# Output of a DFT surrogate (not simulated directly)

crystal & symmetry & system & functional & remark & result \\
\hline
cubic Na$_3$Cd$_4$SbS$_8$ & P$\bar{4}$3m & - & ML-HSE06 & - & estimated band gap E$_g$ 1.62 eV \\
hexagonal intermetallic CaGaSn & P6$_3$/mmc & - & ML-PBEsol with spin–orbit coupling & - & bulk resistivity at room temperature 47 uOhm cm \\
HoS (100)/SnO$_2$ (100) interface & - & - & ML-r2SCAN+rVV10 & this method failed a lab check & work of separation 2.96 J/m2 \\
monoclinic Ba$_2$Na(VO$_4$)$_2$ & C2/m & (001)-oriented surface, from the bulk band edges & ML-HSE06 & - & valence band maximum below the vacuum level 6.38 eV \\
In$_{0.0625}$Ga$_{0.9375}$Sb/InP on a (001) AlSb substrate & - & - & ML-HSE06 with spin–orbit coupling & this method failed a lab check & valence band offset of In$_{0.0625}$Ga$_{0.9375}$Sb with respect to InP 0.76 eV \\
monoclinic barium strontium tungsten oxide (BaSr$_3$W$_4$O$_{16}$) & P2$_1$ & Ba interstitial migration, ion charge: 2, path: the easiest & ML-HSE06 on a learned potential's paths & - & diffusion energy barrier 0.54 eV \\
orthorhombic TiAsSe & Immm & - & ML-HSE06 & - & estimated band gap E$_g$ 0.00 eV \\
tetragonal potassium lithium beryllium sulfide (KLiBeS$_2$) & I$\bar{4}$m2 & S interstitial migration, path: the easiest & ML-r2SCAN on a learned potential's paths & - & diffusion energy barrier 0.38 eV \\
Rb2Ag2SiS4 & C2/c & - & ML-r2SCAN and r2SCAN+rVV10 & - & electronic part of the relative permittivity (ε$_{el}$) 4.31 \\
monoclinic BaCdSi$_3$Te$_4$O$_4$ & P2$_1$/m & - & ML-r2SCAN+rVV10 & - & formation energy from the elements -1.75 eV per atom \\
orthorhombic zinc silicon nitride & Pmc2$_1$ & (010)-oriented surface & ML-r²SCAN & - & valence band maximum below the vacuum level 5.38 eV \\
amorphous Si-Sc-La-O-N (cation ratio Si:Sc:La = 61:19:20, N/(N+O) = 0.13) & - & - & ML-r²SCAN & a learned potential made the glass & form. energy -2.97 eV per atom \\
tetragonal intermetallic La$_3$In$_2$Al$_2$ & I$\bar{4}$m2 & (Al_In + In_Al) defect complex, charge: 0 & ML-r²SCAN & - & site-exchange energy for two neighboring atoms -0.05 eV \\
rhombohedral yttrium uranium oxide (Y$_6$UO$_{12}$) & R$\bar{3}$ & - & ML-r²SCAN & - & ε(0) 15.8 \\
amorphous Al-Ta-O-N (cation ratio Al:Ta = 78:22, N/(N+O) = 0.53) & - & - & ML-r2SCAN+rVV10 & a learned potential made the glass & gravimetric density 5.05 g/cm^3 \\
amorphous Se69W22Ga9 oxide & - & - & ML-r2SCAN with HSE06's shift & a learned potential made the glass; this method failed a lab check & estimated E$_{Tauc}$ 4.08 eV \\